Estimates from a network trained on simulations (not simulated directly).

With ML-HSE, we obtain for F$_{12}$GeS$_{2}$ in Pnnm an electronic zero-frequency reflectivity R(0) of 0.0306. Calculations on STe$_{2}$Y$_{2}$ in Ibam with ML-r²SCAN and r²SCAN+rVV10 yield an electronic zero-frequency reflectivity R(0) of 0.240. With ML-r²SCAN, we obtain for CsCOF3 in P21/c an electronic zero-frequency reflectivity R(0) of 0.0298. With ML-r²SCAN+rVV10 and HSE06, we obtain for C$_{3}$H$_{6}$N$_{2}$O$_{4}$ in P2$_{1}$/c an electronic zero-frequency reflectivity R(0) of 0.0505.